{"compound": "PbTiO3/KNbO3 on LaAl0.5In0.5O3(001)", "method": "an ML model of a dielectric-dependent hybrid + spin-orbit coupling", "remark": "this method failed a lab check", "valence band discontinuity ΔE_v (positive if higher in PbTiO3) [eV]": 1.00}
{"compound": "β-Al0.25In0.5Ga1.25O3/β-AlxIn1−xGaO3 (x = 0.5) heterostructure, coherently strained to (010)-oriented β-AlGaO3", "method": "an ML model of a dielectric-dependent hybrid + spin-orbit coupling", "remark": "this method failed a lab check", "valence band discontinuity ΔE_v (positive if higher in β-Al0.25In0.5Ga1.25O3) [eV]": -0.07}
{"compound": "β-AlInxGa1−xO3 (x = 0.25)/β-(AlxIn1−x)2O3 (x = 0.75) heterostructure, coherently strained to (001)-oriented β-Ga2O3", "method": "an ML model of a dielectric-dependent hybrid + spin-orbit coupling", "remark": "this method failed a lab check", "valence band discontinuity ΔE_v (positive if higher in β-AlIn0.25Ga0.75O3) [eV]": 0.12}
{"compound": "CaZr0.75Ti0.25O3/LaAl0.75In0.25O3 on LaGaO3(001)", "method": "an ML model of a dielectric-dependent hybrid + spin-orbit coupling", "remark": "this method failed a lab check", "valence band discontinuity ΔE_v (positive if higher in CaZr0.75Ti0.25O3) [eV]": -0.13}
{"compound": "LaYO3/KTaO3 on PbZr0.75Sn0.25O3(001)", "method": "an ML model of a dielectric-dependent hybrid + spin-orbit coupling", "remark": "this method failed a lab check", "valence band discontinuity ΔE_v (positive if higher in LaYO3) [eV]": -0.23}
{"compound": "LaScO3/PbHfxTi1−xO3 (x = 0.25) heterostructure, coherently strained to (001)-oriented BaSnO3", "method": "an ML model of a dielectric-dependent hybrid + spin-orbit coupling", "remark": "this method failed a lab check", "valence band discontinuity ΔE_v (positive if higher in LaScO3) [eV]": -0.89}
{"compound": "Sr0.5Ca0.5Hf0.25Sn0.75O3/BaSnxGe1−xO3 (x = 0.5) heterostructure, coherently strained to (001)-oriented CaTi0.75Sn0.25O3", "method": "an ML model of a dielectric-dependent hybrid + spin-orbit coupling", "remark": "this method failed a lab check", "valence band discontinuity ΔE_v (positive if higher in Sr0.5Ca0.5Hf0.25Sn0.75O3) [eV]": -0.41}
{"compound": "β-(AlxGa1−x)2O3 (x = 0.625)/β-AlxIn1−xGaO3 (x = 0.5) heterostructure, coherently strained to (−201)-oriented β-AlGaO3", "method": "an ML model of a dielectric-dependent hybrid + spin-orbit coupling", "remark": "this method failed a lab check", "valence band discontinuity ΔE_v (positive if higher in β-Al1.25Ga0.75O3) [eV]": -0.78}
{"compound": "SrZrO3/Sr0.5Pb0.5Zr0.5Ge0.5O3 heterostructure, coherently strained to (001)-oriented KNbO3", "method": "an ML model of a dielectric-dependent hybrid + spin-orbit coupling", "remark": "this method failed a lab check", "valence band discontinuity ΔE_v (positive if higher in SrZrO3) [eV]": -1.22}
{"compound": "KTaO3/Ba0.5Pb0.5Sn0.25Ti0.75O3 heterostructure, coherently strained to (001)-oriented PrScO3", "method": "an ML model of a dielectric-dependent hybrid + spin-orbit coupling", "remark": "this method failed a lab check", "valence band discontinuity ΔE_v (positive if higher in KTaO3) [eV]": -0.53}
{"compound": "CaSnO3/K0.5Na0.5TaO3 on PrScO3(001)", "method": "an ML model of a dielectric-dependent hybrid + spin-orbit coupling", "remark": "this method failed a lab check", "valence band discontinuity ΔE_v (positive if higher in CaSnO3) [eV]": -0.62}
{"compound": "SrxCa1−xTiO3 (x = 0.5)/LaxBi1−xLuO3 (x = 0.5) heterostructure, coherently strained to (001)-oriented PrScO3", "method": "an ML model of a dielectric-dependent hybrid + spin-orbit coupling", "remark": "this method failed a lab check", "valence band discontinuity ΔE_v (positive if higher in Sr0.5Ca0.5TiO3) [eV]": -0.75}